Learned estimates of DFT results for real and hypothetical materials (not simulated directly):

ML-r2SCAN run on NiRhSn4 in I422 finished: E_f = -0.20 eV atom⁻¹
ML-r²SCAN+U run on O5 P1 Pb1 V1 in P-1, (102) facet, from the bulk band edges finished: ionization energy = 5.27 eV
ML-r2SCAN run on LiNdTiO4 in P4/nmm finished: static relative permittivity = 21.6
ML-r²SCAN with HSE06 band edges run on Sc5Si3/AlGaN2 (10-10) (remark: this method failed a lab check) finished: φBn = 1.53 eV
ML-r²SCAN+rVV10 run on S2 W1 in R3m, single S ↔ W site swap, charge: 0 finished: antisite pair formation energy (nearby sites) = 9.77 eV
ML-r2SCAN run on amorphous Si43N43H6O8 at 1.671 g/cm³ (remark: a learned potential made the glass) finished: εs = 5.23
an ML model of the study of adsorption in HSE06+D4 (starting from r²SCAN's structures) run on C2 Pa1 Sm1 in I41/amd, (100) facet finished: E_ads(H) from HSE06+D4 = -0.90 eV
ML-r²SCAN, quasi-harmonic to first order run on Cu1 Tc1 Zr2 in Fm-3m finished: αV/3 at room temperature (r2SCAN) = 8.6 ppm/K